Surrogate-model predictions

| compound | theory | remark | result |
|---|---|---|---|
| LaRu2(111) deposited on Dy(10-10) | ML-r2SCAN+rVV10 | - | work per unit area to separate the interface into two free surfaces 2.77 J m-2 |
| I4/mmm In(101) on Pm-3m SmRh(111) | ML-r2SCAN+rVV10 | - | work per unit area to separate the interface into two free surfaces 2.5 J m-2 |
| NdS(100) deposited on GeS(100) | ML-r2SCAN+rVV10 | this method failed a lab check: work of separation | work per unit area to separate the interface into two free surfaces 0.91 J m-2 |
| VIr3(111) deposited on GaP(110) | ML-r2SCAN+rVV10 | this method failed a lab check: work of separation | work per unit area to separate the interface into two free surfaces 2.89 J m-2 |
| Pb(100) deposited on Bi2TeO6(010) | ML-r2SCAN+rVV10 | this method failed a lab check: work of separation | work per unit area to separate the interface into two free surfaces 0.95 J m-2 |
| Cu(111) deposited on YCu5(0001) | ML-r2SCAN+rVV10 | - | work per unit area to separate the interface into two free surfaces 3.46 J m-2 |
| K(110)/N-terminated TaN(11−21) (ε-TaN structure) | ML-r2SCAN+rVV10 | this method has passed no lab check, and failed one on pairs that react | reversible work per unit area to separate the interface into two free surfaces 1.33 J m-2 |
| BaSnO3(100) deposited on RbLuSe2(0001) | ML-r2SCAN+rVV10 | - | work per unit area to separate the interface into two free surfaces 0.77 J m-2 |
| Sn(100) deposited on Sc5Ge3(10-10) | ML-r2SCAN+rVV10 | - | work per unit area to separate the interface into two free surfaces 2.12 J m-2 |
| LaSeF(0001) deposited on hexagonal ZnS(10-10) [4H polytype] | ML-r2SCAN+rVV10 | - | work per unit area to separate the interface into two free surfaces 0.69 J m-2 |
| P63/mmc Ti2AlC(0001) on C2/m BiS2(110) | ML-r2SCAN+rVV10 | this method failed a lab check: work of separation | work per unit area to separate the interface into two free surfaces 4.09 J m-2 |
| ZrRh3(111) deposited on HfB2(0001) | ML-r2SCAN+rVV10 | - | work per unit area to separate the interface into two free surfaces 5.58 J m-2 |
| Ni3P(100) deposited on TaN(10-10) (P-6m2) | ML-r2SCAN+rVV10 | - | work per unit area to separate the interface into two free surfaces 2.06 J m-2 |
| Fm-3m Au(100) on Fm-3m CsF(110) | ML-r2SCAN+rVV10 | this method failed a lab check: work of separation | work per unit area to separate the interface into two free surfaces 0.41 J m-2 |
| BeO(10-10) deposited on LaCuOSe(100) | ML-r2SCAN+rVV10 | - | work per unit area to separate the interface into two free surfaces 1.04 J m-2 |
| Li2O(111) deposited on ScAl3N4(010) [wurtzite (11-20)] | ML-r2SCAN+rVV10 | - | work per unit area to separate the interface into two free surfaces 1.35 J m-2 |
| Pm-3m ScPt3(111) on P-3m1 MgO2H2(0001) | ML-r2SCAN+rVV10 | this method failed a lab check: work of separation | work per unit area to separate the interface into two free surfaces 0.99 J m-2 |
| R-3m PtCoO2(0001) on P63/mmc Zr(0001) | ML-r2SCAN+rVV10 | - | work per unit area to separate the interface into two free surfaces 7.05 J m-2 |
| Ru(0001) deposited on TaB(010) | ML-r2SCAN+rVV10 | - | work per unit area to separate the interface into two free surfaces 6.04 J m-2 |
| Fm-3m ZrN(100) on Fm-3m Ir(100) | ML-r2SCAN+rVV10 | - | work per unit area to separate the interface into two free surfaces 3.89 J m-2 |
| TaP(101) deposited on Nb3S4(10-10) | ML-r2SCAN+rVV10 | - | work per unit area to separate the interface into two free surfaces 1.82 J m-2 |
| hexagonal NbN(10-10) deposited on Fe3O4(110) | ML-r2SCAN+rVV10 | - | work per unit area to separate the interface into two free surfaces 1.87 J m-2 |
| Al(111) deposited on GaF3(10-14) | ML-r2SCAN+rVV10 | this method failed a lab check: work of separation | work per unit area to separate the interface into two free surfaces 1.09 J m-2 |
| LaSe(100) deposited on VB(010) | ML-r2SCAN+rVV10 | - | work per unit area to separate the interface into two free surfaces 2.08 J m-2 |
| ZrC(100) deposited on Rb2TeCl6(100) | ML-r2SCAN+rVV10 | this method failed a lab check: work of separation | work per unit area to separate the interface into two free surfaces 0.29 J m-2 |
| Immm Nb3B4(001) on P-4m2 AlInAs2(112) [zincblende (110)] | ML-r2SCAN+rVV10 | this method failed a lab check: work of separation | work per unit area to separate the interface into two free surfaces 2.61 J m-2 |
| PdCu3(110) deposited on MoP2(010) | ML-r2SCAN+rVV10 | - | work per unit area to separate the interface into two free surfaces 2.57 J m-2 |
| Zr(0001)/ZnTiO3(0001) (ilmenite structure) | ML-r2SCAN+rVV10 | this method failed a lab check: a work of adhesion's change between two substrates | reversible work per unit area to separate the interface into two free surfaces 2.45 J m-2 |
| NiSb(0001) deposited on Nb(111) | ML-r2SCAN+rVV10 | - | work per unit area to separate the interface into two free surfaces 3.7 J m-2 |
| hexagonal NbN(10-10) deposited on CaS(100) | ML-r2SCAN+rVV10 | this method failed a lab check: work of separation | work per unit area to separate the interface into two free surfaces 0.48 J m-2 |
| Ti3InN(100) deposited on Ga2Te5(121) | ML-r2SCAN+rVV10 | this method failed a lab check: work of separation | work per unit area to separate the interface into two free surfaces 2.56 J m-2 |
| MnAs(10-10) deposited on NbSe3(10-1) | ML-r2SCAN+rVV10 | - | work per unit area to separate the interface into two free surfaces 0.45 J m-2 |